We used a machine-learned model to estimate what the named method would give for every value below; these are not calculations or measurements. Some random noise has been added.

Applied to the nearest-neighbour pair of B occupying one Hf site and a single Co atom replacing Zr in Hf0.5Zr0.5O2 in hafnia's polar orthorhombic form, with Hf and Zr in alternate (001) planes, ML-HSE06 gives the defect binding energy (pair and separate parts all uncharged, positive means bound) as about 0.5 eV.
The ML-r2SCAN value of the impurity-modified work of separation for a film of Cu(001) on rutile-type MgF2(110) with an amount of O equivalent to 0.46 ML at the interface (remark: not checked against measurements) is 0.7 J/m².
Based on ML-HSE06, the pair dissociation energy (energy needed to split the neutral pair into isolated neutral defects) for the nearest-neighbour pair of a single Sb atom replacing Al and a vacancy on the As sublattice in AlAs (F-43m) is estimated at 2.2 eV.
In the ML-r2SCAN description of the N_i defect located at the Ge(001)/Nb boundary (remark: an idealized interface), the energy of segregation (dopant at the optimal interface site minus dopant in the semiconductor) is -4.9 eV.
The predicted interstitial detachment energy (cost of moving the added interstitial far from the cluster, all species neutral) for an interstitial Fe atom held at a vacant site bordered by two Sn in substitutional positions in germanium, using ML-HSE06, is 3.0 eV.
We consider the Ga-on-Si substitution at the boundary between Si(110) and a film of ScNi2Ga (relaxed from COD 1523490) (remark: an idealized interface), for which the ML-r2SCAN minimum segregation energy (interface minus semiconductor interior, at the most favourable site) is -0.8 eV.
When the complex formed when an interstitial Pt atom joins a vacancy decorated with one C on adjacent substitutional sites in Si is treated with ML-HSE06, the sequential binding energy (energy with which the preformed neutral cluster holds one further neutral interstitial) is 5.45 eV.
Our ML-r2SCAN estimate of the relaxed adhesion energy (work per area to split the interface, minimized over which surface keeps the impurity) for the Ni(001)/MgGa2O4(001) (spinel structure) interface after the addition of a sheet density of 7.9e14 S atoms per cm² (remark: not checked against measurements) is 0.0 J/m2.
